Neural-network predictions for materials that may not exist (not simulated directly).

According to ML-HSE06 with spin–orbit coupling, the Ge/Al0.875Ga0.125As0.4375P0.5625 interface, coherently strained to (001)-oriented GaAs (remark: this method failed a lab check) has an electron barrier from the first layer into the second of -0.20 eV.
At the ML-r2SCAN+rVV10 level, triclinic ZnAg2SnB2Te3Se3 (P1, triclinic) shows a hole mass of 0.58 m_e.
According to ML-r2SCAN meta-GGA, rhombohedral Tb3PtSe2ClO10 (R-3, rhombohedral) has an electronic permittivity of 4.09.
At the ML-r2SCAN+rVV10 with HSE06 band edges level, monolayer PdSe2 on Al(110) (remark: this method failed a lab check) shows an electron barrier of 0.87 eV.
According to ML-r2SCAN meta-GGA, PaNb3O6 (R-3) (remark: without LO-TO splitting) has a top optical phonon of 700 cm-1.
According to ML-r2SCAN+rVV10, the Nb2CuBr4 bilayer (remark: this method failed a lab check) has a work of separation of 0.251 J/m².
According to ML-r2SCAN+U+rVV10, KBiMnCl6 (P-31c) has an estimated band gap of 4.09 eV.
At the ML-r2SCAN meta-GGA level, the orthorhombic ZrPtZn (101) surface (Pnma, orthorhombic) shows a surface energy of 1.58 J/m2.
According to ML-r2SCAN+rVV10, the Au(110)–ML arsenene interface has a unrelaxed work of separation of 1.00 J/m².
At the ML-HSE06 hybrid DFT level, amorphous Si28S26Te25Sb11Ge10 (remark: a learned potential made the glass) shows an estimated gap without tail states of 1.89 eV.
According to ML-r2SCAN meta-GGA, rhombohedral MnIn4HgAs4Se2 (R3m, rhombohedral) (remark: without LO-TO splitting) has a top optical phonon of 229 cm-1.
According to ML-r2SCAN+rVV10 with HSE06 band edges, P6/mmm NdGa2(0001) on P63/mmc MgMoN2(10-14), fit 2 (remark: this method failed a lab check; 4f levels left out) has an electron barrier of 1.11 eV.